Predictions of a model fitted to DFT for materials that may not exist

Crystal, Functional, n-type SBH [eV]
Cu3Au(111) on Zr-ended CaZrO3(010) (orthorhombic perovskite structure), ML-r2SCAN+rVV10 with HSE06 band edges, 2.41
TiN(001) on HfGeO4(001) (scheelite structure), ML-r2SCAN+rVV10 with HSE06 band edges, 1.32
Ir (111) deposited on ScN (001), ML-r2SCAN+rVV10 with HSE06 band edges, 0.08
AgMg(110) on LaAlO3(10−14) (rhombohedral perovskite structure), ML-r2SCAN+rVV10 with HSE06 band edges, 1.06
Os (0001) deposited on BaF2 (111), ML-r2SCAN+rVV10 with HSE06 band edges, 3.66
Rh (001) deposited on MgAl2O4 (001), ML-r2SCAN+rVV10 with HSE06 band edges, 3.58
Rh (111) deposited on corundum-type In2O3 (01−12), ML-r2SCAN+rVV10 with HSE06 band edges, 0.12
Pt (001) deposited on ScN (001), ML-r2SCAN+rVV10 with HSE06 band edges, 0.14
Re(0001) on ZrO2-ended BaZrO3(001) (cubic perovskite structure), ML-r2SCAN+rVV10 with HSE06 band edges, 1.56
Cu (111) deposited on K-terminated KMgF3 (001), ML-r2SCAN+rVV10 with HSE06 band edges, 5.79
CoAl (110) deposited on WO3 (−101), ML-r2SCAN+rVV10 with HSE06 band edges, -0.07
Pd(001) on Li2O(110) (antifluorite structure), ML-r2SCAN+rVV10 with HSE06 band edges, 4.05
CuPd (110) deposited on CaSnO3 (001), ML-r2SCAN+rVV10 with HSE06 band edges, 1.12
Sn (100) deposited on ScPO4 (100), ML-r2SCAN+rVV10 with HSE06 band edges, 2.01
Mo (110) deposited on Sc2O3 (110), ML-r2SCAN+rVV10 with HSE06 band edges, 1.67
Os(0001) on AlPO4(10−12) (berlinite structure), ML-r2SCAN+rVV10 with HSE06 band edges, 3.07
CuAu (101) deposited on LaOBr (001), ML-r2SCAN+rVV10 with HSE06 band edges, 1.77
Rh(001) on ZrO2(−111) (baddeleyite structure), ML-r2SCAN+rVV10 with HSE06 band edges, 2.03
Ag (111) deposited on YPO4 (100), ML-r2SCAN+rVV10 with HSE06 band edges, 3.57
Mo (110) deposited on Si-terminated La2SiO5 (010), ML-r2SCAN+rVV10 with HSE06 band edges, 1.86
Hf(0001) on SrF2(110) (fluorite structure), ML-r2SCAN+rVV10 with HSE06 band edges, 2.34
Ir (001) deposited on CaWO4 (001), ML-r2SCAN+rVV10 with HSE06 band edges, 1.85
V (110) deposited on KCl (001), ML-r2SCAN+rVV10 with HSE06 band edges, 1.43
Re(0001) on Si2N2O(110) (sinoite structure), ML-r2SCAN+rVV10 with HSE06 band edges, 4.09
K(110) on C(001) (diamond structure), ML-r2SCAN+rVV10 with HSE06 band edges, 3.78
Y (0001) deposited on TiO2-terminated SrTiO3 (001), ML-r2SCAN+rVV10 with HSE06 band edges, -0.06
Ir(111) on Mg-ended KMgF3(001) (cubic perovskite structure), ML-r2SCAN+rVV10 with HSE06 band edges, 5.43
Mo (110) deposited on LaGaO3 (010), ML-r2SCAN+rVV10 with HSE06 band edges, 2.11
Al3Sc (111) deposited on baddeleyite-type ZrO2 (111), ML-r2SCAN+rVV10 with HSE06 band edges, 1.00
Ga (010) deposited on NaTaO3 (001), ML-r2SCAN+rVV10 with HSE06 band edges, 0.03
Cr (110) deposited on LiTaO3 (10−10), ML-r2SCAN+rVV10 with HSE06 band edges, 0.82
Al3Sc (111) deposited on tetragonal zirconia-type HfO2 (101), ML-r2SCAN+rVV10 with HSE06 band edges, 1.87